Estimated by a model fitted to DFT

* Al (001) bonded to WB (112): estimated r²SCAN+rVV10 (remark: this method has passed no lab check, and failed one on pairs that react) work of separation 3.02 J/m²
* SrSn (010) on hexagonal La (0001): estimated r²SCAN+rVV10 work of separation 0.97 J/m²
* Ca3SnO (110) on CsICl2 (01-12): estimated r²SCAN+rVV10 work of separation 1.92 J/m²
* Cmc21 Ge2ON2(100) on R-3 CaPdF6(11-20): estimated r²SCAN+rVV10 work of separation 1.46 J/m²
* Im-3m V(100) on Cmcm ZrSi(010): estimated r²SCAN+rVV10 work of separation 3.64 J/m²
* ZnSe (100) on RuS2 (100): estimated r²SCAN+rVV10 work of separation 1.07 J/m²
* Cmcm LaRh(010) on I4/mmm SrGa4(112): estimated r²SCAN+rVV10 work of separation 1.5 J/m²
* TiIr3 (100) on MgAl2Se4 (0001): estimated r²SCAN+rVV10 (remark: this method failed a lab check: work of separation) work of separation 1.33 J/m²
* NbRh3 (100) on Nb5Si3 (110): estimated r²SCAN+rVV10 work of separation 4.61 J/m²
* PrPt2 (111) on La10Si8O3 (10-10): estimated r²SCAN+rVV10 work of separation 2.61 J/m²
* Fm-3m TbTe(100) on P63mc BeO(10-10): estimated r²SCAN+rVV10 (remark: this method failed a lab check: work of separation) work of separation 0.72 J/m²
* I4/mmm Pt2Si(101) on Cmcm CaSO4(001): estimated r²SCAN+rVV10 (remark: this method failed a lab check: work of separation) work of separation 0.36 J/m²